Estimates for ideal, clean interfaces

I4/mcm Ta2B(001) on Pnma CaSnO3(010) / surrogate r²SCAN+rVV10 (remark: this method failed a lab check: work of separation) / work of interfacial separation 4.11 J m⁻²
strontium nitride bromide (10-14) grown on lithium selenide (110) / surrogate r²SCAN+rVV10 / work of interfacial separation 0.72 J m⁻²
CoSn(10-10) grown on nickel disilicide (111) / surrogate r²SCAN+rVV10 / work of interfacial separation 2.44 J m⁻²
P213 CoSi(110) on Im-3m Fe(100) / surrogate r²SCAN+rVV10 / work of interfacial separation 3.86 J m⁻²
vanadium nitride (100) grown on aluminum(111) / surrogate r²SCAN+rVV10 / work of interfacial separation 1.24 J m⁻²
ruthenium aluminide (110) grown on V2GaC(0001) / surrogate r²SCAN+rVV10 / work of interfacial separation 5.31 J m⁻²
P63/mmc Ti2AlN(0001) on R-3m RbYS2(0001) / surrogate r²SCAN+rVV10 (remark: this method failed a lab check: work of separation) / work of interfacial separation 0.27 J m⁻²
Pbcn W2C(111) on P2/c ScTaO4(11-1) / surrogate r²SCAN+rVV10 (remark: this method failed a lab check: work of separation) / work of interfacial separation 2.54 J m⁻²